Machine-learning estimates.

When Cs5KH6 (C2/m) is calculated with ML-r2SCAN+rVV10, the conduction-band effective mass is 0.52 mₑ.
When Ca2F8Zn (#12) is calculated with ML-DFT-r2SCAN, the conduction-band effective mass is 8.0 mₑ.
When AlBaNdS4 (#11) is calculated with ML-r2SCAN+rVV10, the conduction-band effective mass is 0.65 mₑ.
We ran ML-DFT-r2SCAN on Na16Hf3TiO16 (P-1) and found that its conduction-band effective mass is 0.56 mₑ.
We ran ML-DFT-r2SCAN on Cs3H5Ni (#189) and found that its conduction-band effective mass is 1.21 mₑ.
We ran ML-DFT-r2SCAN on Ca3O10S3SiTi3Zn2 (#63) and found that its conduction-band effective mass is 1.54 mₑ.
We ran ML-r2SCAN+U on NaNi2IO6 (R3) and found that its conduction-band effective mass is 0.50 mₑ.
When CsKH4Br2F16 (Cc) is calculated with ML-DFT-r2SCAN, the conduction-band effective mass is 21.2 mₑ.
When SrSi3Ag2Mo4O20 (C2) is calculated with ML-DFT-r2SCAN, the conduction-band effective mass is 8.4 mₑ.
We ran ML-HSE06 with spin-orbit coupling where it matters, over all directions on Ca2O4Sn (#227) and found that its conduction-band effective mass is 0.39 mₑ.
When NaY(PO4)F (P1) is calculated with ML-DFT-r2SCAN, the conduction-band effective mass is 0.56 mₑ.
We ran ML-DFT-r2SCAN on S4Y2Zn (#62) and found that its conduction-band effective mass is 0.78 mₑ.
When Ge3Li3Mg2Na3O12Zn (#9) is calculated with ML-r2SCAN+rVV10, the conduction-band effective mass is 0.45 mₑ.
When C16H10BrNO4 (#2) is calculated with ML-r2SCAN+rVV10, the conduction-band effective mass is 8.3 mₑ.
We ran ML-DFT-r2SCAN on Ca5Ge2P6 (#12) and found that its conduction-band effective mass is 0.37 mₑ.
When Ac2MgSi2O7 (P-421m) is calculated with ML-r2SCAN+U, the conduction-band effective mass is 0.61 mₑ.